# Values estimated by a neural network for real and hypothetical materials (not first-principles results)

According to ML-r2SCAN, KH2Cl3 (space group #11) has a r2SCAN band gap without spin-orbit coupling of 6.22 eV.
At the ML-r2SCAN level, MgZn2Sn3As2N4 (space group #122) shows a r2SCAN band gap without spin-orbit coupling of 0.19 eV.
According to ML-r2SCAN, Th(AsO4)F (space group C2/m) has a r2SCAN band gap without spin-orbit coupling of 5.35 eV.
At the ML-r2SCAN level, CsY(SeO4)2 (space group #147) shows a r2SCAN band gap without spin-orbit coupling of 5.09 eV.
According to ML-r2SCAN, LiSrSbCl6 (space group #149) has a r2SCAN band gap without spin-orbit coupling of 3.74 eV.
According to ML-r2SCAN, Cs3Y3ZrS8 (space group #166) has a r2SCAN band gap without spin-orbit coupling of 2.15 eV.
At the ML-r2SCAN level, In3GaO6 (space group #146) shows a r2SCAN band gap without spin-orbit coupling of 1.94 eV.
According to ML-r2SCAN, Cs2Hg2GeSe5 (space group #143) has a r2SCAN band gap without spin-orbit coupling of 1.43 eV.